orthorhombic Ga3Zn2 in Fdd2, orthorhombic, Ga–Zn exchange defect, charge: 0 | ML-DFT (r2SCAN) | energy to exchange two nearby atoms 0.06 eV
tetragonal Mn4Si7 in P-4c2, tetragonal, Mn–Si exchange defect, charge: 0 | ML-DFT (r2SCAN) | energy to exchange two nearby atoms 3.83 eV